Calculated results with some random noise added

GaN (P63mc), In migration by the interstitial mechanism, wurtzite, charge +3 by approximate HSE06 (remark: In r2SCAN a form with the displaced host atom further from the guest, or the host further rearranged, lies up to 0.3 eV below the lowest compact form) → ΔEm for migration in the (0 0 1) plane 1.23 eV
orthorhombic HfO2 (hafnium oxide) (Pca21, No. 29), C diffusing interstitially, polar orthorhombic, q = -2 by approximate r2SCAN → Em along [0 0 1] 1.43 eV
4H-SiC (P63mc), Ga on Si's site next to S on C's site by approximate HSE06 → binding energy Eb (neutral pair from neutral constituents, positive if bound) 3.39 eV
Si (silicon), Ni_i defect by approximate HSE06 (remark: at or just beyond a band edge in HSE06) → trap level Et − Ev (+1/0) -0.21 eV
monoclinic ordered Hf0.5Zr0.5O2 (Pc, No. 7), La_Hf-C_O complex, long-range-ordered alloy by approximate HSE06 → trap level Et − Ev (-1/-3) 3.58 eV
monoclinic gallium oxide, Li_Ga-Ca_Ga complex by approximate HSE06 (remark: the host may rearrange around Ca_Ga–Li_Ga(+1)) → binding energy Eb (Ca_Ga^{0} + Li_Ga^{+1} → (Ca_Ga–Li_Ga)^{+1}, positive if bound) 1.81 eV